Crystal, Symmetry, System, Functional, Vacancy-induced change in total magnetic moment [μ_B]
MgGeS2, "Pnma, orthorhombic", neutral V_S center, ML-HSE06+D3, 0.00
thallium tantalum niobium oxide Tl2Ta3NbO11, "C222_1, orthorhombic", neutral V_Tl center, ML-r2SCAN, 0.09
barium cerium neptunium oxide Ba3CeNp2O9, "P-3m1, trigonal", neutral V_O center, ML-r2SCAN+U, 1.40
Sr-Rh-Cu compound SrRhCu, "Imma, orthorhombic", neutral V_Cu center, ML-r2SCAN, 0.00
actinium scandium oxide AcScO3, "Pnma, orthorhombic", neutral V_O center, ML-r2SCAN, 0.00
Gd-Ni-In compound GdNi2In, "Fm-3m, cubic", neutral V_Gd center, ML-r2SCAN, 3.51
Sc4PTe3, "Cmmm, orthorhombic", neutral V_Te center, ML-r2SCAN, 0.00
tantalum silicide Ta5Si3, "I4/mcm, tetragonal", neutral V_Si center, ML-r2SCAN, 0.00
sodium palladium silicide NaPd6Si4, "P-6m2, hexagonal", neutral V_Si center, ML-r2SCAN, 0.00
sodium scandium selenide NaScSe2, "R-3m, rhombohedral", neutral V_Se center, ML-r2SCAN, 0.01
Y54Ir17, Immm, neutral Ir vacancy, ML-r2SCAN, 0.01
Na2CoTi4O4(PO4)4, "P1, triclinic", neutral V_O center, ML-r2SCAN+U, 0.00